ML estimates for known or invented materials (not first-principles results):

crystal & space group & system & functional & remark & result \\
\hline
Ti₃Pd/hafnium oxide interface & - & - & ML-DFT (r2SCAN) & a learned potential made the glass; this method failed a lab check & effective gate work function φ_m,eff 3.6 eV \\
ZnTe/Zn0.25Cd0.75Se on InP(001) & - & - & ML-HSE06 + spin-orbit coupling & this method failed a lab check & conduction-band offset (Zn₀.₂₅Cd₀.₇₅Se minus ZnTe) -1.4 eV \\
cobalt oxide (Co₄O₅) & I4₁/amd, no. 141 & - & ML-DFT (r2SCAN) & - & bulk elastic modulus 191 GPa \\
amorphous Al44Sc36Lu20 oxide & - & - & ML-r²SCAN with HSE06's shift & a learned potential made the glass; this method failed a lab check & predicted optical band gap (Tauc) 5.7 eV \\
calcium strontium fluoride (CaSr₂F₆) & P1, no. 1 & - & ML-DFT (r2SCAN) & without LO-TO splitting & maximum zone-center phonon frequency (no LO-TO splitting) 392 cm^-1 \\
In0.875Ga0.125As/In0.25Al0.75Sb on In0.36Ga0.64As(110) & - & - & ML-HSE06 + spin-orbit coupling & this method failed a lab check & valence-band offset (In₀.₈₇₅Ga₀.₁₂₅As minus In₀.₂₅Al₀.₇₅Sb) -0.6 eV \\
K4HBrCl2 & P2/m & - & ML-r²SCAN+rVV10 & - & hole effective mass 10 mₑ \\
germanium/SiGe (Ge content 40.625%) heterostructure, strained to GaAs (001) & - & - & ML-HSE06 + spin-orbit coupling & this method failed a lab check & valence-band offset (Ge minus Si₀.₅₉₃₇₅Ge₀.₄₀₆₂₅) 0.4 eV \\
cubic SrN₂O₆(111) on tetragonal HgCdTe₂(001) [zincblende (100)] & - & - & ML-r²SCAN+rVV10 with HSE06 band edges & - & valence-band offset (SrN₂O₆ minus HgCdTe₂) -4.7 eV \\
hexagonal vanadium phosphide (10-10)/PbFCl-type lanthanum fluorosulfide (001) & - & - & ML-r²SCAN+rVV10 & this method failed a lab check & work per unit area to separate the interface into two free surfaces 0.7 J m⁻² \\
ordered CdTe₀.₇₅S₀.₂₅ & Pmm2, no. 25 & As(S) defect & ML-hybrid DFT (HSE06) & further charges may be stable & (1-/0) level relative to the valence band maximum 0.3 eV \\
InGaP (In content 43.75%)/AlAsSb (Sb content 25%) heterostructure, strained to In₀.₅Al₀.₅As (001) & - & - & ML-HSE06 + spin-orbit coupling & this method failed a lab check & valence-band offset (In₀.₄₃₇₅Ga₀.₅₆₂₅P minus AlAs₀.₇₅Sb₀.₂₅) -0.1 eV \\
Ba0.5Pb0.5HfO3/BiScO3 on SrHf0.5Ti0.5O3(001) & - & - & an ML model of a dielectric-dependent hybrid + spin-orbit coupling & this method failed a lab check & valence-band offset (Ba₀.₅Pb₀.₅HfO₃ minus BiScO₃) -0.3 eV \\
rubidium silver oxide (RbAgO) & I4/mmm, no. 139 & (101) surface, from the bulk band edges & ML-r²SCAN+rVV10 & - & E_vac − E_VBM 2.9 eV \\
Cd0.625Mg0.375S0.75Te0.25/ZnS0.4375Te0.5625 on InP(001) & - & - & ML-HSE06 + spin-orbit coupling & this method failed a lab check & conduction-band offset (ZnS₀.₄₃₇₅Te₀.₅₆₂₅ minus Cd₀.₆₂₅Mg₀.₃₇₅S₀.₇₅Te₀.₂₅) 0.6 eV \\
a-ZnO–SnO₂–In₂O₃–WO₃ (34.5 mol% ZnO, 34.5 mol% SnO₂, 14.9 mol% In₂O₃, 16.1 mol% WO₃) & - & - & ML-r²SCAN+rVV10 & a learned potential made the glass & density 6.6 g cm⁻³ \\
barium platinum arsenide (BaPtAs) & P6₃/mmc, no. 194 & (11-24) surface & ML-DFT (r2SCAN) & - & E_vac − E_F 3.3 eV \\
barium scandium uranium oxide (Ba₃Sc₂UO₉) & P-3m1, no. 164 & - & ML-DFT (r2SCAN) & - & hole effective mass 1.9 mₑ \\
a-Si₀.₈₃Ba₀.₁₇O₀.₂₂N₁.₀₇ & - & - & ML-DFT (r2SCAN) & a learned potential made the glass & low-frequency dielectric constant 10 \\
ScIrPtAl & F-43m & (100) surface & ML-DFT (r2SCAN) & - & E_vac − E_F 4.3 eV \\
Cd₀.₄₃₇₅Mg₀.₅₆₂₅Se₀.₆₂₅Te₀.₃₇₅/AlGaSb (Al content 75%) heterostructure, strained to GaSb (001) & - & - & ML-HSE06 + spin-orbit coupling & this method failed a lab check & conduction-band offset (Al₀.₇₅Ga₀.₂₅Sb minus Cd₀.₄₃₇₅Mg₀.₅₆₂₅Se₀.₆₂₅Te₀.₃₇₅) 0.6 eV \\
tungsten carbide on aluminum nitride (10-10) & - & - & ML-DFT (r2SCAN) & - & interface energy per unit area 3.9 J m⁻² \\
Ti-Nb-V-Ga compound Ti₈Nb₅V₂Ga₂ & I4/mmm, no. 139 & - & ML-r²SCAN, from the Fermi surface & - & ⟨ω_p⟩ 2.7 eV \\
ZnSiN₂ & R32, no. 155 & (01-11) surface & ML-DFT (r2SCAN) & - & E_surf 1.7 J m⁻² \\
tetragonal germanium dioxide (110) on cubic strontium sulfide (100) & - & - & ML-r²SCAN+rVV10 with HSE06 band edges & - & valence-band offset (GeO₂ minus SrS) -2.8 eV \\
PdBi₂/ML tin monoxide contact & - & - & ML-r²SCAN+rVV10 with HSE06 band edges & this method failed a lab check & n-type SBH 1.5 eV \\
Hg₂Al₂As₂Te & P6₃/mmc, no. 194 & v(Te)× defect, Te-rich & ML-r²SCAN+rVV10 & - & formation enthalpy 1.7 eV \\
ordered Hg₀.₂Zn₀.₈Se & R3m, no. 160 & - & ML-hybrid DFT (HSE06) & - & predicted bandgap energy 1.5 eV \\
tetragonal PZT 50/50 (110) [perovskite (100)] on cubic strontium selenide (100), lattice match 2 & - & - & ML-r²SCAN+rVV10 with HSE06 band edges & - & valence-band offset (Pb₂ZrTiO₆ minus SrSe) -1.4 eV \\
Hf₅Si₃ on silicon(110), with Sb segregated at the interface & - & - & ML-r²SCAN with HSE06 band edges & this method failed a lab check & n-type SBH 0.3 eV \\
CaMg₄Mo₄BrO₁₄ & Imma, no. 74 & - & ML-r²SCAN+U & - & hole effective mass 6 mₑ \\
copper titanium telluride (Cu₄TiTe₄) & I-42m, no. 121 & (111) surface & ML-r²SCAN+rVV10 & - & E_vac − E_VBM 4.9 eV \\